Machine-learning estimates, not calculations

We ran ML-r²SCAN+rVV10 on Pd3S (001) on PdCu3 (110) and found that its work of separation is 3.24 J/m^2.
We ran ML-r²SCAN+rVV10 on SrHg (100) on LaSeF (10-10) (remark: this method failed a lab check: work of separation) and found that its work of separation is 0.72 J/m^2.
We ran ML-r²SCAN+rVV10 on NiAl (110) on Pt2Si (112) and found that its work of separation is 3.46 J/m^2.
When YB2 (10-11) on K2UO4 (001) is calculated with ML-r²SCAN+rVV10 (remark: this method failed a lab check: work of separation), the work of separation is 0.73 J/m^2.
We ran ML-r²SCAN+rVV10 on Bi (01-12) on Au (111) and found that its work of separation is 1.43 J/m^2.
When K3P (0001) on Ca3SnO (110) is calculated with ML-r²SCAN+rVV10, the work of separation is 0.67 J/m^2.
We ran ML-r²SCAN+rVV10 on K3Sb (10-10) on PbS (110) and found that its work of separation is 0.58 J/m^2.
When ThGe (100) on MoP (0001) is calculated with ML-r²SCAN+rVV10, the work of separation is 3.56 J/m^2.
When Nb (111) on Sn (110) is calculated with ML-r²SCAN+rVV10, the work of separation is 3.21 J/m^2.
We ran ML-r²SCAN+rVV10 on Ir (111) on Ta2C (10-10) and found that its work of separation is 6.44 J/m^2.
When CoPt (001) on Bi2Ir2O7 (100) is calculated with ML-r²SCAN+rVV10, the work of separation is 2.18 J/m^2.
We ran ML-r²SCAN+rVV10 on IrO2 (100) on AgCuS (001) (remark: this method failed a lab check: work of separation) and found that its work of separation is 1.57 J/m^2.
We ran ML-r²SCAN+rVV10 on AlGaN2 (100) [wurtzite (11-20)] on Bi2SiO5 (100) and found that its work of separation is 3.38 J/m^2.
When TaB (010) on YPO4 (100) is calculated with ML-r²SCAN+rVV10 (remark: this method failed a lab check: work of separation), the work of separation is 1.75 J/m^2.
We ran ML-r²SCAN+rVV10 on Pm-3n Nb3Pt(110) on R-3m RbTbS2(10-14) (remark: this method failed a lab check: work of separation) and found that its work of separation is 1.73 J/m^2.
When NaLuS2 (10-14) on tetragonal PbTiO3 (100) is calculated with ML-r²SCAN+rVV10, the work of separation is 1.62 J/m^2.
We ran ML-r²SCAN+rVV10 on Au(001) on MgTiO3(0001) (ilmenite structure) (remark: this method failed a lab check: a work of adhesion's change between two substrates) and found that its work of separation is 0.83 J/m^2.
We ran ML-r²SCAN+rVV10 on TmOI (001) on t-HfO2 (001) and found that its work of separation is 0.24 J/m^2.
When tetragonal YSi2 (001) on NdCd (111) is calculated with ML-r²SCAN+rVV10, the work of separation is 2.15 J/m^2.
When R-3m Ba2PCl(01-12) on Pnma YCuS2(001) is calculated with ML-r²SCAN+rVV10, the work of separation is 0.64 J/m^2.
We ran ML-r²SCAN+rVV10 on LaGa2 (0001) on PtSi (101) and found that its work of separation is 3.03 J/m^2.
We ran ML-r²SCAN+rVV10 on MnAs (10-10) on V3Sn (100) and found that its work of separation is 2.77 J/m^2.
We ran ML-r²SCAN+rVV10 on ZnF2 (100) on Ag2GeO3 (010) and found that its work of separation is 1.11 J/m^2.
When Tc (10-10) on Cr3C2 (001) is calculated with ML-r²SCAN+rVV10, the work of separation is 5.37 J/m^2.